Crystal, Symmetry, System, Functional, Remark, Formation energy with Fermi level in mid gap [eV]
orthorhombic In2CuTe6As, Pmmn, "vacant tellurium site, at the chemical potential limit most favorable to the defect", ML-r2SCAN+rVV10 with HSE06 band edges, further charges may be stable, 1.12
Mg2HgCdS4, I-42m, "Li on Cd's site, in the growth that favours it most", ML-r2SCAN with HSE06 band edges, further charges may be stable, 0.42
cubic BaPaF7, Pa-3, "oxygen replacing fluorine, at the chemical potential limit most favorable to the defect", ML-r2SCAN with HSE06 band edges, further charges may be stable, 1.78
monoclinic CdZnS2, Cm, "sulfur on the zinc site, at the chemical potential limit most favorable to the defect", ML-r2SCAN+rVV10 with HSE06 band edges, further charges may be stable, 2.12